{"compound": "rhombohedral CuAlO2(01-12) with a MgTe(10-10) overlayer", "method": "ML-r2SCAN+rVV10 with HSE06 band edges", "valence offset (film less substrate) [eV]": 0.76}